Surrogate-model predictions (not first-principles results)

Calculations on a (0001)-oriented surface of CaBiInCl₆ [P-31c] with ML-r2SCAN+rVV10 yield a surface formation energy of 0.1 J/m².

Calculations on Hf₂Ni₅Bi₄O₁₈ [R-3m] with ML-r2SCAN+U yield an estimated Eg of 0.0 eV.

With ML-PBEsol, we obtain for K8LiTe [P3m1] an electrical resistivity at 300 K of 8 micro-ohm cm.

Calculations on a (10-14)-oriented surface of Ge₃Mo₂N₆ [R-3c] with ML-r2SCAN yield a surface formation energy of 1.4 J/m².

With ML-HSE06, we obtain for Mg₅Te₄Se [I-4] an estimated Eg of 3.3 eV.

Calculations on Ga₃AlSi [R-3m] with ML-r2SCAN yield a bulk modulus B of 67 GPa.

Calculations on Mg7Zr7HgF44 [R-3] with ML-r2SCAN (remark: without LO-TO splitting) yield a maximum zone-center phonon frequency (no LO-TO splitting) of 636 cm-1.

With ML-r2SCAN, we obtain for the (001) surface of Hf3Al3Au2 [P4/nmm] a workfunction of 4.6 eV.

With ML-r2SCAN+rVV10, we obtain for a (100)-oriented surface of CuP₄Se₃Cl [P2₁/c] an E_vac − E_VBM of 5.8 eV.

Calculations on CaAgAu₂ [Pmmn] with ML-r2SCAN yield a plasma frequency ωp of 5.6 eV.

Calculations on Pd3Au4Al4 [Immm] with ML-r2SCAN yield a plasma frequency ωp of 5.6 eV.

Calculations on the Rh(001)/antifluorite-type Na₂O(110) interface with ML-r2SCAN+rVV10 (remark: this method failed a lab check) yield an interfacial work of separation of 1.5 J/m².